Estimated by a model fitted to DFT

Crystal; Theory; Remark; Separation work [J m⁻²]
In (110)/MgSe (100); ML-predicted r2SCAN+rVV10; this method failed a lab check: work of separation; 0.43
LuRh2 (111)/SrMg (111); ML-predicted r2SCAN+rVV10; -; 2.76